Machine-learning estimates, not calculations

a NbRh₃(111)/barium magnesium tungstate (111) stack was studied in ML-estimated r2SCAN+rVV10 (remark: this method failed a lab check: work of separation), where its W_sep equals 1.83 J m⁻².

P63/mmc Ti2GaN(0001) on P4/mmm TiAlN2(001) [rock salt (100)] was studied in ML-estimated r2SCAN+rVV10, where its W_sep equals 3.2 J m⁻².

P63/mmc Lu(10-11) on Pm-3m Sc3InN(110) was studied in ML-estimated r2SCAN+rVV10, where its W_sep equals 2.26 J m⁻².

a Co₂MnGa(100)/nickel(111) stack was studied in ML-estimated r2SCAN+rVV10, where its W_sep equals 4.83 J m⁻².

Within ML-estimated r2SCAN+rVV10, a silver(100)/Ag₂BaSnSe₄(001) stack (remark: this method failed a lab check: work of separation) is found to have a W_sep of 0.79 J m⁻².

Within ML-estimated r2SCAN+rVV10, Pbam Ti9Se2(100) on Fm-3m Ag(110) is found to have a W_sep of 2.74 J m⁻².

a Mo₃Te₄(10-11)/cubic niobium nitride (100) stack was studied in ML-estimated r2SCAN+rVV10, where its W_sep equals 1.22 J m⁻².

P4/mmm NbRu(101) on Fm-3m LiI(100) was studied in ML-estimated r2SCAN+rVV10 (remark: this method failed a lab check: work of separation), where its W_sep equals 0.72 J m⁻².

Within ML-estimated r2SCAN+rVV10, the Ti-terminated titanium silicon carbide (0001) (312 MAX structure)–molybdenum(110) interface (remark: this method has passed no lab check, and failed one on pairs that react) is found to have a W_sep of 4.9 J m⁻².

Within ML-estimated r2SCAN+rVV10, a LiGa(110)/TaNi₃(010) stack is found to have a W_sep of 3.26 J m⁻².

a Ba₂OTe(001)/SrIn₂P₂(0001) stack was studied in ML-estimated r2SCAN+rVV10, where its W_sep equals 0.66 J m⁻².

Within ML-estimated r2SCAN+rVV10, a monoclinic bismuth vanadate (110)/hexagonal gallium nitride (10-10) stack is found to have a W_sep of 1 J m⁻².

Within ML-estimated r2SCAN+rVV10, a Pd₃Sn(111)/FeCo(110) stack is found to have a W_sep of 3.44 J m⁻².

Pmn21 TaIrTe4(001) on Pmn21 Ag3AsS4(010) was studied in ML-estimated r2SCAN+rVV10 (remark: this method failed a lab check: work of separation), where its W_sep equals 0.4 J m⁻².

a hafnium digermanide (001)/yttrium dihydride (110) stack was studied in ML-estimated r2SCAN+rVV10, where its W_sep equals 1.79 J m⁻².

I41/amd MoB(001) on P3121 IrGe4(10-10) was studied in ML-estimated r2SCAN+rVV10, where its W_sep equals 2.62 J m⁻².

Within ML-estimated r2SCAN+rVV10, a platinum(111)/lead fluoride (110) stack (remark: this method failed a lab check: work of separation) is found to have a W_sep of 0.64 J m⁻².

the hafnium carbide (110) (rock salt structure)–barium(110) interface was studied in ML-estimated r2SCAN+rVV10 (remark: this method has passed no lab check, and failed one on pairs that react), where its W_sep equals 2.29 J m⁻².

a barium zinc fluoride (010)/lithium hydride (100) stack was studied in ML-estimated r2SCAN+rVV10, where its W_sep equals 0.56 J m⁻².

Within ML-estimated r2SCAN+rVV10, a palladium monotelluride (0001)/titanium aluminum carbide 312 (0001) stack is found to have a W_sep of 3.79 J m⁻².

a zirconium tritelluride (001)/ruthenium diarsenide (101) stack was studied in ML-estimated r2SCAN+rVV10 (remark: this method failed a lab check: work of separation), where its W_sep equals 1.14 J m⁻².

Within ML-estimated r2SCAN+rVV10, a sodium iodide (110)/barium antimonate (10-11) stack is found to have a W_sep of 0.47 J m⁻².

Within ML-estimated r2SCAN+rVV10, the magnesium tungstate (−111) (wolframite structure)–strontium(001) interface (remark: this method failed a lab check: a work of adhesion's change between two substrates) is found to have a W_sep of 1.45 J m⁻².

Within ML-estimated r2SCAN+rVV10, a Pd₃Sn(111)/scandium aluminate (110) stack (remark: this method failed a lab check: work of separation) is found to have a W_sep of 0.99 J m⁻².